Output of a DFT surrogate for real and hypothetical materials (not simulated directly)

Task: estimate the ML-r²SCAN result for Zr2PdPtAl2 (P-6m2).
Answer: estimated energy gap 0.00 eV

Task: estimate the ML-r²SCAN result for ZnH2S2O6 (P21/c) (remark: without LO-TO splitting).
Answer: highest phonon wavenumber at q = 0 (without LO–TO splitting) 3170 cm^-1